# Output of a DFT surrogate (not calculations)

Ba6Na2O44Pd2Ti17 (space group R3m) by ML-DFT (r2SCAN) => ΔHf -3.12 eV atom⁻¹
monolayer TiS3 on Mo(110) by ML-r2SCAN+rVV10 with HSE06 band edges (remark: this method failed a lab check) => φBn -0.07 eV